Task: estimate the ML-r2SCAN result for Ra2HfTiO6 in #99.
Answer: electron polaron mass 1.81 m_e

Q: What does ML-r²SCAN shifted to the HSE06 gap give for Al2Te3 in P2/m?
A: The refractive index at long wavelengths is 2.63.

Q: What does ML-r²SCAN+rVV10 shifted to the HSE06 gap give for C12H11F3Br6 in P-1?
A: The refractive index at 589 nm is 1.78.

Task: estimate the ML-r2SCAN result for Ag2Nd2SeTe3 in P21.
Answer: highest polar longitudinal frequency 184 cm-1

Task: estimate the ML-r²SCAN+rVV10 result for SrBeSi2S6 in #140.
Answer: distance to the next conduction band 0.16 eV

Q: What does ML-r²SCAN+U shifted to the HSE06 gap give for Mn5NbO8 in #12?
A: The onset of direct absorption at 10 per μm is 3.18 eV.

Q: What does ML-r2SCAN give for CuAl24B7N32 in #1?
A: The Young's modulus is 306 GPa.

Q: What does ML-r2SCAN give for Rb2CuCl3 in #62?
A: The r2SCAN gap without the coupling is 2.59 eV.